compound; symmetry; system; functional; remark; result
ordered Mg0.25Cd0.5Zn0.25Se; I-4; Sb dopant on a Mg site (SbMg); ML-r²SCAN+rVV10 with HSE06 band edges; further charges may be stable; donor level (+/0) above Ev 1.8 eV
AlBO3; R-3c; -; ML-r²SCANh; -; ΔHf -3.0 eV/atom
Rh3KGa4; I4/mmm; -; ML-r²SCAN; -; Drude plasma frequency 4.0 eV
MgCo3Si6Sn3; Fm-3m; -; ML-r²SCAN; -; predicted energy gap 0.0 eV
a-SiO2/a-HfO2 (oxide layer: 75% Ag + 25% P); -; -; ML-r²SCAN; "a learned potential made the glass; this method failed a lab check; the HfO2 is largely crystalline"; shift in threshold voltage -0.90 V
TaCoGe; F-43m; -; ML-HSE06; -; high-frequency relative permittivity 17
Ca6HfO8; Fm-3m; -; ML-r²SCAN+U; -; shear modulus of elasticity 75 GPa
Zr3Pd2Zn4; Cccm; -; ML-r²SCAN; -; Drude plasma frequency 3.5 eV